Machine-learning estimates, not calculations

Compound; Functional; Work of separation [J/m²]
MgTe₂O₅(010) with a CdBr₂(0001) [4H polytype] overlayer; surrogate r2SCAN+rVV10; 0.22
RbYS₂(11-20) with a BaTiF₆(01-12) overlayer; surrogate r2SCAN+rVV10; 0.56
PdAs₂(111) with an YSi(010) overlayer; surrogate r2SCAN+rVV10; 2.69
FePd(001) with a Cu₁₅Si₄(110) overlayer; surrogate r2SCAN+rVV10; 3.92